These calculated values have been blurred a little, so none is exact.

The approximate HSE06 data give the ε(+3/+2) − Ev for a complex of substitutional Ge on the Ga site and substitutional N on the O site in β-Ga2O3 (remark: the host may rearrange around Ge_Ga–N_O(+3)) as about 0.9 eV.
The approximate HSE06 prediction for the ε(+3/+2) − Ev of a complex of a vacancy on the Al sublattice and a vacancy on the O sublattice in rhombohedral LaAlO3 (remark: the host may rearrange around v_Al–v_O(+3); the host may rearrange around v_Al–v_O(+2)) is about 0.3 eV.
The ε(+1/0) − Ev for a complex of substitutional N on the O site and the Cu interstitial in α-quartz SiO2, according to approximate r2SCAN, is about 2.20 eV.
The table lists the approximate r2SCAN ε(+1/0) − Ev for a complex of the F interstitial and the H interstitial in wurtzite GaN (remark: F_i–H_i can rearrange into a lower defect) as about -0.53 eV.
For the ε(+4/+2) − Ev of a vacancy of Se next to a vacancy of Se in zinc-blende ZnSe (F-43m), approximate r2SCAN yields -0.39 eV.
For B vacancy in h-BN (P63/mmc) (remark: v_B can rearrange into a lower defect), the ε(0/-1) − Ev at the approximate PBE0 level of theory is about 1.4 eV.
For the ε(+2/+1) − Ev of Hf on Ga's site next to Ti on Ga's site in β-Ga2O3 (C2/m), approximate HSE06 yields about 2.97 eV.
Note that the approximate r2SCAN ε(+2/0) − Ev for N on C's site next to interstitial H in 4H-SiC (P63mc) is about 0.26 eV.
Method: approximate r2SCAN; property: ε(+1/-1) − Ev; structure: a complex of substitutional N on the As site and substitutional Se on the As site in zinc-blende GaAs (F-43m, No. 216) (remark: the host may rearrange around N_As–Se_As(-1)); value: about 0.8 eV.
Within approximate PBE0, the ε(+2/+1) − Ev for a complex of substitutional Zn on the Al site and a vacancy on the O sublattice in alpha-Al2O3 comes to about 0.26 eV.
Modelling a complex of substitutional Al on the In site and substitutional N on the O site in bixbyite In2O3 with approximate PBE0, one finds that the ε(+1/0) − Ev is about 2.23 eV.
Within the approximate r2SCAN approximation, the ε(-4/-5) − Ev for a complex of substitutional W on the Hf site and substitutional Y on the Zr site in monoclinic HfZrO4 (Pc, No. 7, an ordered alloy) (remark: some electrons of W_Hf–Y_Zr(-4) may be the host's own; some electrons of W_Hf–Y_Zr(-5) may be the host's own) takes the value 4.4 eV.
We report the approximate r2SCAN ε(-1/-2) − Ev for N on O's site next to a vacancy of O in hexagonal La2O3 (P-3m1) (remark: a level of N_O–v_O may be missing) as about 4.0 eV.
Note on a complex of substitutional Si on the Al site and a vacancy on the Al sublattice in wurtzite AlN (P63mc, No. 186): ε(0/-1) − Ev with approximate HSE06 is about 2.4 eV.
If approximate HSE06 is used for substitutional Y on the Zr site in monoclinic HfZrO4 (Pc, No. 7, an ordered alloy), the resulting ε(0/-1) − Ev is 0.37 eV.
The predicted ε(+2/+1) − Ev for a complex of substitutional Si on the Y site and a vacancy on the Y sublattice in C-type Y2O3 (remark: Si_Y–v_Y(+2) can rearrange into a lower defect; the host may rearrange around Si_Y–v_Y(+2); a lower state of Si_Y–v_Y(+2) may be missing; the host may rearrange around Si_Y–v_Y(+1)), using approximate r2SCAN, is -0.6 eV.
